Estimated by a model fitted to DFT

compound	method	remark	work of separation [J/m²]
cubic BaSnO₃ (110) covered by hexagonal Co (0001)	estimated r2SCAN+rVV10	this method failed a lab check: work of separation	2.16